{"compound": "monolayer WSSe (S side down) on Ag(111)", "method": "ML-r2SCAN+rVV10", "work of separation without relaxation [J/m^2]": 0.65}